KTaO3/LaScO3 on Y0.5Bi0.5Ga0.75Lu0.25O3(001) | an ML model of a dielectric-dependent hybrid + spin-orbit coupling (remark: this method failed a lab check) | barrier height for electrons going from KTaO3 to LaScO3 2.7 eV
Ca3Se4I2 (space group C2/c), temp. 300 K | ML-r2SCAN+rVV10 | isotopically pure lattice thermal conductivity 1.0 W/mK
FeNi4O5 (space group I4/m), native O interstitial | ML-DD-RSH-CAM (remark: further charges may be stable) | (−/0) level relative to the valence band maximum 2.5 eV
Ca2Pt2Ga (space group Immm) | ML-DFT-r2SCAN | bulk elastic modulus 87 GPa
Zn10V3Ti9As2 (space group Immm) | ML-DFT-r2SCAN | estimated E_gap 0.0 eV
BaN10 (space group Cmc21), temp. 300 K | ML-DFT-r2SCAN | isotopically pure lattice thermal conductivity 0.9 W/mK
Sc14Ca11O32 (space group C2), Hf-on-Sc substitution | an ML model of the study of a defect (r2SCAN, against HSE06's band edges) (remark: further charges may be stable) | defect formation energy E_f (E_F at midgap, most favorable chemical potentials) -1.7 eV
amorphous C79H13Pt8 at 2.943 g/cm³ | ML-r2SCAN+rVV10 (remark: a learned potential made the glass) | Young's modulus 544 GPa
VMnCa2O6 (space group Im-3) | ML-DFT-r2SCAN | bulk elastic modulus 174 GPa
Al0.375Ga0.625As0.625P0.375/GaAs heterojunction (substrate: GaAs(110)) | ML-HSE06 + spin-orbit coupling (remark: this method failed a lab check) | barrier height for electrons going from Al0.375Ga0.625As0.625P0.375 to GaAs -0.3 eV
a-P0.6Ga0.4O2.1 on GaN | ML-r2SCAN with hybrid band edges (remark: a learned potential made the glass; this method failed a lab check) | CBO (P0.6Ga0.4O2.1 relative to GaN) 3.2 eV
Cd(0001)/K2Te(111), coincidence cell 2 | ML-r2SCAN+rVV10 with HSE06 band edges (remark: this method failed a lab check) | electron barrier height 0.9 eV
Ta4B3 (space group I41/amd), Ta and B on each other's sites, charge: 0 | ML-DFT-r2SCAN | swap energy ΔE_swap for two nearby atoms 7.4 eV
SmAgS2 (space group I41md), Ag and S on each other's sites, charge: 0 | ML-r2SCAN+rVV10 | swap energy ΔE_swap for two nearby atoms 3.5 eV
NbFeZn2O6 (space group R3) | ML-r2SCAN+U (remark: without LO-TO splitting) | ω_max(Γ) 777 1/cm
VBaO4 (space group I41/a) | ML-r2SCAN+U | estimated E_gap 2.0 eV
LiCdScS3 (space group Cmcm) | ML-DD-r2SCANH with spin-orbit coupling | estimated E_gap 3.3 eV
HfCaLi2F8 (space group I-4m2) | ML-DFT-r2SCAN | electron effective mass 8 mₑ
RbGeI3(110) on a BaSnO3(110) substrate, coincidence cell 2 | ML-r2SCAN+rVV10 (remark: this method failed a lab check) | ideal work of separation 0.7 J m-2
melt-quenched amorphous Te0.75Ta0.25O2.125 | ML-r2SCAN+rVV10 (remark: a learned potential made the glass) | gravimetric density 6.1 g cm⁻³
a-SiO2/a-HfO2 heterostructure with a ternary oxide interlayer of 50 cation% Li and 50 cation% Dy | ML-DFT-r2SCAN (remark: a learned potential made the glass; this method failed a lab check; the HfO2 is largely crystalline) | ΔV_th -0.67 V
V2ScO6 (space group Pnc2) | ML-r2SCAN+U and HSE06 | ε_s 42
Pd3Sn(111)/SnO2(101) | ML-r2SCAN+rVV10 with HSE06 band edges (remark: this method failed a lab check) | electron barrier height 0.2 eV
R-3m Ti5Al2C3(0001) on P4/nmm Ba2OTe(001) | ML-r2SCAN+rVV10 with HSE06 band edges (remark: this method failed a lab check) | electron barrier height -0.2 eV
Mn3GeBiAsPd4 (space group R-3) | ML-DFT-r2SCAN | bulk elastic modulus 105 GPa
Cd2HgFeS4 (space group I-42m), La-on-Hg substitution | ML-r2SCAN+rVV10 with HSE06 band edges (remark: further charges may be stable) | (0/+) level relative to the valence band maximum 1.5 eV
Co4Fe8H3 (space group C2) | ML-PBEsol + spin-orbit coupling | bulk resistivity at room temperature 14 μΩ-cm
Pd27V7BeHf5 (space group P4/mmm) | ML-DFT-r2SCAN | modulus of rigidity 82 GPa
melt-quenched amorphous In0.64Mg0.36O1.32 | ML-r2SCAN+rVV10 (remark: a learned potential made the glass) | Young's modulus 115 GPa
CsSrZnCl5 (space group C2/c) | ML-r2SCAN+rVV10 | hole effective mass m_p* 5 mₑ
SnAgCuBaTeS3 (space group P-1), (010)-oriented surface | ML-DFT-r2SCAN | ionization potential 5.0 eV
sodium hafnate (space group Pnma), (100)-oriented surface | ML-r2SCAN+rVV10 | surface energy σ 0.8 J m-2